Surrogate-model predictions

Pa-3 PdAs2(111) on P63mc CdS(0001)A by ML-predicted r2SCAN+rVV10 (remark: this method failed a lab check: work of separation) => work of separation 1.1 J m⁻²
CuInS2 (101) (I-42d) with a NaHoS2 (0001) (R-3m) overlayer by ML-predicted r2SCAN+rVV10 => work of separation 0.4 J m⁻²
Pd (110) (Fm-3m) with a NiSb (10-11) (P6_3/mmc) overlayer by ML-predicted r2SCAN+rVV10 => work of separation 3.3 J m⁻²
MgCu2 (100) (Fd-3m) with a Ti2AlC (0001) (P6_3/mmc) overlayer by ML-predicted r2SCAN+rVV10 => work of separation 3.4 J m⁻²
K2O (110) (Fm-3m) with a RuAl2 (111) (Fddd) overlayer by ML-predicted r2SCAN+rVV10 => work of separation 1.3 J m⁻²
Fm-3m Yb(110) on Pm-3m TiTc(110) by ML-predicted r2SCAN+rVV10 => work of separation 2.1 J m⁻²
DyH2 (110) (Fm-3m) with a Pd7Se2 (10-1) (P2_1/c) overlayer by ML-predicted r2SCAN+rVV10 => work of separation 2.7 J m⁻²
TaB (010) (Cmcm) with a Ti4O5 (001) (I4/m) overlayer by ML-predicted r2SCAN+rVV10 => work of separation 3.8 J m⁻²
Sn (110) (I4_1/amd) with a NdGa2 (0001) (P6/mmm) overlayer by ML-predicted r2SCAN+rVV10 => work of separation 2.1 J m⁻²
Bi2Al4O9 (100) (Pbam) with a Nb3S4 (10-10) (P6_3/m) overlayer by ML-predicted r2SCAN+rVV10 (remark: this method failed a lab check: work of separation) => work of separation 1.4 J m⁻²
ZrH2 (112) (I4/mmm) with a Cr3C (001) (Pnma) overlayer by ML-predicted r2SCAN+rVV10 => work of separation 3.8 J m⁻²
ScTaO4 (110) (P2/c) with a Nb3Pt (110) (Pm-3n) overlayer by ML-predicted r2SCAN+rVV10 (remark: this method failed a lab check: work of separation) => work of separation 2.7 J m⁻²
FeAs2 (001) (Pnnm) with a MgB2 (0001) (P6/mmm) overlayer by ML-predicted r2SCAN+rVV10 (remark: this method failed a lab check: work of separation) => work of separation 3.3 J m⁻²
Pm-3m YPd3(111) on Pm-3m NiAl(110) by ML-predicted r2SCAN+rVV10 => work of separation 3.2 J m⁻²
P4/nmm LaCuOS(001) on I-42m Cu2ZnGeSe4(101) by ML-predicted r2SCAN+rVV10 => work of separation 1.1 J m⁻²
Co3O4 (100) (Fd-3m) with a NbAs (001) (I4_1md) overlayer by ML-predicted r2SCAN+rVV10 (remark: this method failed a lab check: work of separation) => work of separation 3.9 J m⁻²